Estimated by a model fitted to DFT

HfO2 (Pca21), F_O-Li_i complex | ML-estimated HSE06 | defect-pair binding energy for F_O(-1) + Li_i(-2) + e⁻ → F_O–Li_i(-4): 1.03 eV
4H-SiC, Fe on Si's site next to Si on C's site | estimated HSE06 (remark: shallow levels aren't counted) | thermodynamic +2/0 level above the valence band: 0.76 eV